Formula & Space group & Case & Functional & Result \\
\hline
CaLaIn & #194 & - & ML-PBEsol + spin-orbit coupling & phonon-limited resistivity at 300 K 85 μΩ cm \\
PdTe2/single-layer GeS junction & - & - & ML-r2SCAN+rVV10 & unrelaxed work of separation 0.3 J/m² \\
ScSi & I41/amd & (116) surface & ML-r2SCAN+rVV10 & work function 3.9 eV \\
Sr24Nb15O60(SeO4) & #160 & - & ML-HSE06 hybrid DFT & estimated band gap 2.3 eV \\